Machine-learning estimates, not calculations

Pm-3m Ti3InN(111) on Pm-3n Nb3Sn(110)
functional: ML-estimated r2SCAN+rVV10
ideal work of separation (W_sep): 3.71 J m-2

Pnma LaLuO3(100) on Fm-3m K2Te(110)
functional: ML-estimated r2SCAN+rVV10
ideal work of separation (W_sep): 0.92 J m-2

film of bcc W(100) on CaH2(100)
functional: ML-estimated r2SCAN+rVV10
remark: this method failed a lab check: work of separation
ideal work of separation (W_sep): 2.41 J m-2

Cr(110) bonded to SrHfO3(001)
functional: ML-estimated r2SCAN+rVV10
remark: this method failed a lab check: a work of adhesion's change between two substrates
separation work: 2.11 J m-2

film of Cr3C2(001) on CrB4(101)
functional: ML-estimated r2SCAN+rVV10
ideal work of separation (W_sep): 4.68 J m-2

film of CoB(001) on SiTe2(01-11)
functional: ML-estimated r2SCAN+rVV10
ideal work of separation (W_sep): 2.48 J m-2

film of Co2MnGa(100) on Fe(111)
functional: ML-estimated r2SCAN+rVV10
ideal work of separation (W_sep): 5.02 J m-2

film of hexagonal Co(0001) on NiSb2(010)
functional: ML-estimated r2SCAN+rVV10
ideal work of separation (W_sep): 2.03 J m-2

film of SrPd5(10-10) on SrSn(010)
functional: ML-estimated r2SCAN+rVV10
ideal work of separation (W_sep): 2.27 J m-2

Cmcm ScGe(111) on P-6m2 GaSe(0001)
functional: ML-estimated r2SCAN+rVV10
remark: this method failed a lab check: work of separation
ideal work of separation (W_sep): 0.4 J m-2

film of TiH2(101) on Ta2Ni(211)
functional: ML-estimated r2SCAN+rVV10
ideal work of separation (W_sep): 3.52 J m-2

Ir(111) bonded to Hf-terminated SrHfO3(101)
functional: ML-estimated r2SCAN+rVV10
remark: this method failed a lab check: a work of adhesion's change between two substrates
separation work: 1.57 J m-2

I4/mcm Zr2Ni(101) on P63/mmc Dy(0001)
functional: ML-estimated r2SCAN+rVV10
ideal work of separation (W_sep): 2.79 J m-2

film of Na(110) on FeAl6(100)
functional: ML-estimated r2SCAN+rVV10
ideal work of separation (W_sep): 1.05 J m-2

Sc(0001) bonded to BaO-terminated BaZrO3(001)
functional: ML-estimated r2SCAN+rVV10
remark: this method failed a lab check: a work of adhesion's change between two substrates
separation work: 1.37 J m-2

Hf(0001) bonded to SrO(001)
functional: ML-estimated r2SCAN+rVV10
remark: this method failed a lab check: a work of adhesion's change between two substrates
separation work: 1.28 J m-2

Cmcm TiSi2(021) on P63/mmc Dy(0001)
functional: ML-estimated r2SCAN+rVV10
ideal work of separation (W_sep): 3.16 J m-2

film of Mo(100) on HoTl(111)
functional: ML-estimated r2SCAN+rVV10
ideal work of separation (W_sep): 3.23 J m-2

film of Al(111) on Zr5Ge3(0001)
functional: ML-estimated r2SCAN+rVV10
ideal work of separation (W_sep): 3.01 J m-2

Ni(001) on Nb2C(01−11) (anti-CdI2 structure)
functional: ML-estimated r2SCAN+rVV10
remark: this method has passed no lab check, and failed one on pairs that react
separation work: 4.24 J m-2

I4/mcm W5Si3(110) on I4/mcm Ir3Si(101)
functional: ML-estimated r2SCAN+rVV10
ideal work of separation (W_sep): 4.99 J m-2

film of HgIn(01-12) on Bi(01-12)
functional: ML-estimated r2SCAN+rVV10
ideal work of separation (W_sep): 0.77 J m-2

film of Re(10-10) on Ti3SiC2(0001)
functional: ML-estimated r2SCAN+rVV10
ideal work of separation (W_sep): 5.67 J m-2

film of ZrMo2(110) on K2Se3(100)
functional: ML-estimated r2SCAN+rVV10
remark: this method failed a lab check: work of separation
ideal work of separation (W_sep): 3.34 J m-2

film of InSb(110) on HfGeO4(112)
functional: ML-estimated r2SCAN+rVV10
ideal work of separation (W_sep): 0.73 J m-2

film of Y2SiO5(20-1) on InVO4(010)
functional: ML-estimated r2SCAN+rVV10
ideal work of separation (W_sep): 1.18 J m-2

film of Sm2O2S(0001) on OsP2(010)
functional: ML-estimated r2SCAN+rVV10
ideal work of separation (W_sep): 1.08 J m-2

film of Ca(100) on ZrW2(100)
functional: ML-estimated r2SCAN+rVV10
ideal work of separation (W_sep): 2.52 J m-2

film of β-W(110) on Mo5Si3(110)
functional: ML-estimated r2SCAN+rVV10
ideal work of separation (W_sep): 5.17 J m-2

film of Cu2GeS3(010) on HfS2(0001)
functional: ML-estimated r2SCAN+rVV10
ideal work of separation (W_sep): 0.23 J m-2

Pm-3m LuPd(100) on Pm-3n V3Si(100)
functional: ML-estimated r2SCAN+rVV10
ideal work of separation (W_sep): 3.63 J m-2

I4/mmm Y2BiO2(001) on Fm-3m ErAs(100)
functional: ML-estimated r2SCAN+rVV10
ideal work of separation (W_sep): 1.75 J m-2